Estimates, from a fitted model

Columns: ML-estimated dielectric constant; ML-estimated Debye temperature [kelvin]; ML-estimated modulus of compression [GPa]; ML-estimated polycrystalline Young's modulus [GPa]
NdTiNbB4O12, 13 510 110 140
Ba3SmNb3O12 (barium samarium niobium oxide), 43 390 110 150
TaCoO4 (tantalum cobalt oxide), 16 500 200 260
K0.25Na0.75LaW2O8, 13 310 90 90
NdO6SbZn2, 17 440 150 170
AgTa0.6Nb0.4O3 (silver tantalum niobium oxide), 410 360 160 180
Ca2O6TeZn, 15 470 150 160
YbSnTaO6 (ytterbium tin tantalum oxide), 19 450 170 220
SrBrI, 9 160 25 29
NaNbS3 (sodium niobium sulfide), 23 260 42 47
Ca3LaTa3O12 (calcium lanthanum tantalum oxide), 31 430 130 190
Ce0.6Gd0.4O1.9 (cerium gadolinium oxide), 23 430 180 210
Se6Sr2TeZn, 15 210 38 47
Rb2Ni3Se4 (Fmmm), 11 160 24 28
K3P2H10CBr2O11, 5.5 290 22 27
BLi2O3Rb, 7.2 380 46 54
Li3Mg3AlSb4 (lithium magnesium aluminum antimonide), 15 280 37 59
TbIrO3 (terbium iridium oxide) (Pnma), 13 370 210 190
In2ScNbO7 (indium scandium niobium oxide), 31 480 180 200
CaMgS6Si2, 9 350 46 63
NaO6SbW, 17 410 100 140
Zr3SnO8 (zirconium tin oxide) (Pbcn), 21 540 180 220
GdMgO5P, 10 490 110 140
CsSmNb2O7 (cesium samarium niobium oxide), 59 360 90 130
O4PbTe, 26 270 78 90
Tb2MnSrO6 (terbium manganese strontium oxide), 19 430 150 190
Ca4YLa3O10 (calcium yttrium lanthanum oxide), 24 440 110 150
SnAs4 (tin arsenide) (P41212), 25 230 39 58
Sb2Se1.2Te1.8, 190 180 43 49
BaZr0.4Ti0.6Si3O9, 9 540 110 150
F6Se (P-3m1), 3.7 150 7.0 11
EuV2O5, 10 380 67 110